Learned estimates of DFT results for known or invented materials:

| formula | symmetry | case | functional | remark | result |
|---|---|---|---|---|---|
| Ca3WN4 | P1 | - | ML-r2SCAN meta-GGA | - | cohesive energy (E_coh) 5.41 eV atom⁻¹ |
| Y4BiTe3 | R-3m | - | ML-r2SCAN+rVV10 | - | T_vis of a 10 nm film 60.6 % |
| KRbSnI6O18 | P-1 | - | ML-r2SCAN meta-GGA | - | phonon free energy at 100 K 57.6 meV per atom |
| ordered La2Al0.5Ga0.5Ge3C4 | P-4m2 | - | ML-r2SCAN meta-GGA | - | bulk-to-shear modulus ratio 1.58 |
| ordered In0.875Ga0.125Sb | F-43m | - | ML-r2SCAN+rVV10 | - | phonon free energy at 600 K -218 meV per atom |
| Ni6Pt2B | Fm-3m | - | ML-r2SCAN meta-GGA | - | longitudinal sound velocity 4.95 km/s |
| MgAl2Te4 | I-4 | evaluated at temperature T = 300 K | ML-r2SCAN+rVV10 | - | heat-capacity-weighted phonon–phonon linewidth in per cent of frequency 0.71 |
| Y5Rh3 | P6_3/mcm | - | ML-r2SCAN meta-GGA | - | density 6.70 g/cm³ |
| Ni(001)/ZrC(001) | - | - | ML-r2SCAN+rVV10 | this method failed a lab check | contact angle 82 deg |
| C20H18I4Cr4S2 | P-1 | - | ML-r2SCAN+rVV10 | - | splitting of the top two valence bands 0.038 eV |
| La3Cu2Ga4 | C2/m | - | ML-r2SCAN meta-GGA | - | wavelength of the dip in reflectivity 577 nm |
| K3Fe2Br9 | P-3m1 | - | ML-r2SCAN meta-GGA | - | separation of the two highest valence bands in the VBM spin channel 0.009 eV |
| Y3ZnIn3 | C2/m | - | ML-r2SCAN meta-GGA | - | reflectivity for light of wavelength 550 nm 44.2 % |
| Cd3HgS4 | P-43m | at 300 K | ML-r2SCAN meta-GGA | - | lattice thermal conductivity κL for 100 nm grains 1.55 W/mK |
| MgZn11Cu5Pt8 | P6_3 | - | ML-r2SCAN meta-GGA | - | T_Debye 277 K |
| Cu3Ge2Bi4 | P321 | - | ML-r2SCAN meta-GGA | - | mean atomic volume 23.3 Å^3/atom |
| Ba2ZnSnS5 | Cmc2_1 | - | ML-r2SCAN+rVV10 | - | mh* (∥ c) 2.17 m0 |
| BaNa2Hg4TeIr2O16 | P-1 | - | ML-r2SCAN meta-GGA | - | phonon free energy at 298 K 18 meV per atom |
| La12Te11S13 | R3m | - | ML-r2SCAN+rVV10 | - | phonon free energy at 100 K 19.8 meV per atom |
| Rb2Tl4Po3Te9 | R-3m | - | ML-r2SCAN meta-GGA | - | average phonon frequency 69.8 1/cm |
| CaBr2 | C2/m | - | ML-r2SCAN+rVV10 | - | mass-specific isochoric heat capacity at 298 K 0.364 J g⁻¹ K⁻¹ |
| C34H42I2N2 | P-1 | - | ML-r2SCAN+SOC | - | r2SCAN gap with SOC 2.92 eV |
| Ni2Pt9Au | P4/mmm | - | ML-r2SCAN meta-GGA | - | formation energy E_f calculated with spin–orbit coupling (SOC) -0.01 eV atom⁻¹ |
| ZnSc2O4 | P2_1/m | evaluated at temperature T = 300 K | ML-r2SCAN meta-GGA | - | τ_median of heat-conducting phonons 6.9 ps |
| La3SiI3 | I4132 | - | ML-r2SCAN+rVV10 | - | T_vis of a 10 nm film 64.1 % |
| Y2Sc5Ga2BiPt7 | I4/mmm | - | ML-r2SCAN meta-GGA | - | ħω of the lowest plasmon 13.0 eV |
| Sc6Mn3O | R-3m | - | ML-r2SCAN meta-GGA | - | incompressibility K 71 GPa |
| Nb3MnC | Cmcm | - | ML-r2SCAN meta-GGA | - | transverse acoustic velocity 3.55 km/s |
| Y3Ir2 | I4/mmm | - | ML-r2SCAN+rVV10 | - | ρ × λ (best axis) 15.2 ×10⁻¹⁶ Ω m² |
| C7H9FOS | P2_1/c | - | ML-r2SCAN+rVV10 | - | electron density-of-states effective mass 5.8 m0 |
| ScAuGe | F-43m | - | ML-r2SCAN meta-GGA | - | electron density-of-states effective mass 2.05 m0 |
| Ba5Cr3O13 | P2_1 | - | ML-r2SCAN+U shifted to the HSE06 gap | - | optical birefringence (λ → ∞) 0.043 |